- MgCdF4 (I4_1/a), neutral F vacancy defect, F-rich chemical potentials: ML-r2SCAN meta-GGA formation enthalpy 5.51 eV
- GeTe (P42/mmc), (201) surface: ML-r2SCAN meta-GGA E_surf 0.18 J/m2
- PbPt–a-ZrO2 interface: ML-r2SCAN meta-GGA (remark: a learned potential made the glass; this method failed a lab check) EWF 4.25 eV
- amorphous Si37B33Ti30 oxide: ML-r2SCAN+rVV10 (remark: a learned potential made the glass) dens. 2.51 g/cm^3